Estimates for ideal, clean interfaces

## hexagonal close-packed Lu(10-10) with a TiSi2(010) (Fddd) overlayer
estimated r2SCAN+rVV10 results
ideal work of separation (W_sep): 3.22 J/m²

## Fm-3m TiN(100) on I4/mmm NbPd3(001)
estimated r2SCAN+rVV10 results
ideal work of separation (W_sep): 2.7 J/m²

## B2 NdCd(110) with a cubic ThN(100) overlayer
estimated r2SCAN+rVV10 results
ideal work of separation (W_sep): 1.8 J/m²

## rhenium diboride-type ReB2(11−20) covered by Ag(001)
estimated r2SCAN+rVV10 results
remark: this method has passed no lab check, and failed one on pairs that react
separation work: 2.76 J/m²

## cubic TiRu(110) with a hexagonal TiB2(0001) overlayer
estimated r2SCAN+rVV10 results
ideal work of separation (W_sep): 5.32 J/m²

## hexagonal Be(0001) with a cubic PtSn2(111) overlayer
estimated r2SCAN+rVV10 results
ideal work of separation (W_sep): 1.3 J/m²

## Hf-terminated orthorhombic perovskite-type SrHfO3(010) covered by Co(0001)
estimated r2SCAN+rVV10 results
remark: this method failed a lab check: a work of adhesion's change between two substrates
separation work: 1.52 J/m²

## P63/mmc Zr(10-11) on Amm2 BaTiO3(100)
estimated r2SCAN+rVV10 results
remark: this method failed a lab check: work of separation
ideal work of separation (W_sep): 2.92 J/m²

## hexagonal BeO(0001)B with a hexagonal Nb2GaC(0001) overlayer
estimated r2SCAN+rVV10 results
remark: this method failed a lab check: work of separation
ideal work of separation (W_sep): 2.25 J/m²

## tetragonal Ba2HfS4(001) with a monoclinic TaON(100) overlayer
estimated r2SCAN+rVV10 results
ideal work of separation (W_sep): 0.99 J/m²

## Cu3Au-type HfIr3(100) with a rhombohedral LiPb(01-12) overlayer
estimated r2SCAN+rVV10 results
ideal work of separation (W_sep): 3.13 J/m²

## orthorhombic Hf3AlN(001) with a hexagonal TiB2(10-11) overlayer
estimated r2SCAN+rVV10 results
ideal work of separation (W_sep): 3.66 J/m²

## I4/m Ti5Se4(110) on Pmmn Cu3Ge(100)
estimated r2SCAN+rVV10 results
ideal work of separation (W_sep): 1.34 J/m²

## rutile-type RuO2(100) with a hexagonal Ru(10-11) overlayer
estimated r2SCAN+rVV10 results
ideal work of separation (W_sep): 3.06 J/m²

## ruthenium diboride-type RuB2(210) covered by TiAl(101)
estimated r2SCAN+rVV10 results
remark: this method has passed no lab check, and failed one on pairs that react
separation work: 3.95 J/m²

## cubic Ca3SnO(110) with a face-centered cubic Pt(110) overlayer
estimated r2SCAN+rVV10 results
remark: this method failed a lab check: work of separation
ideal work of separation (W_sep): 3.04 J/m²

## orthorhombic perovskite NaMgF3(010) with an orthorhombic LaBO3(100) overlayer
estimated r2SCAN+rVV10 results
ideal work of separation (W_sep): 1.04 J/m²

## anti-rutile-type Ti2N(110) covered by Sn(100)
estimated r2SCAN+rVV10 results
remark: this method has passed no lab check, and failed one on pairs that react
separation work: 2.7 J/m²

## cubic Si(100) with a cubic Ge(110) overlayer
estimated r2SCAN+rVV10 results
ideal work of separation (W_sep): 2.4 J/m²

## tetragonal Cu2HgSiTe4(110) with a chalcopyrite AgAlTe2(110) overlayer
estimated r2SCAN+rVV10 results
ideal work of separation (W_sep): 0.67 J/m²

## orthorhombic SiSe2(010) with a cubic Si(100) overlayer
estimated r2SCAN+rVV10 results
ideal work of separation (W_sep): 0.45 J/m²

## B2 TbZn(110) with a hexagonal NbB2(10-11) overlayer
estimated r2SCAN+rVV10 results
ideal work of separation (W_sep): 2.87 J/m²

## Immm Nb3B4(101) on C2/m NbTe2(20-1)
estimated r2SCAN+rVV10 results
ideal work of separation (W_sep): 1.9 J/m²

## I41md NbAs(101) on P212121 Rb2S5(001)
estimated r2SCAN+rVV10 results
remark: this method failed a lab check: work of separation
ideal work of separation (W_sep): 1.93 J/m²

## Pm-3m MgAg(100) on Pnma Ba3GeO(010)
estimated r2SCAN+rVV10 results
remark: this method failed a lab check: work of separation
ideal work of separation (W_sep): 0.94 J/m²

## cubic CaO(100) with a cubic TiRu(100) overlayer
estimated r2SCAN+rVV10 results
remark: this method failed a lab check: work of separation
ideal work of separation (W_sep): 1.33 J/m²

## cubic SrS(100) with a MgCu2-type ScNi2(111) overlayer
estimated r2SCAN+rVV10 results
remark: this method failed a lab check: work of separation
ideal work of separation (W_sep): 1.24 J/m²

## orthorhombic Ag3Sn(100) with a monoclinic Pd7Se2(100) overlayer
estimated r2SCAN+rVV10 results
ideal work of separation (W_sep): 2.23 J/m²

## monoclinic InTaO4(010) with an orthorhombic Ca2Ge(001) overlayer
estimated r2SCAN+rVV10 results
ideal work of separation (W_sep): 1.75 J/m²

## P6/mmm HfB2(0001) on Pm-3m NdZn(111)
estimated r2SCAN+rVV10 results
ideal work of separation (W_sep): 4.54 J/m²

## orthorhombic Pd2B(101) with a MAX-phase V2GaC(0001) overlayer
estimated r2SCAN+rVV10 results
ideal work of separation (W_sep): 4.81 J/m²

## orthorhombic HfGeTe4(010) with a face-centered cubic Rh(110) overlayer
estimated r2SCAN+rVV10 results
remark: this method failed a lab check: work of separation
ideal work of separation (W_sep): 2.21 J/m²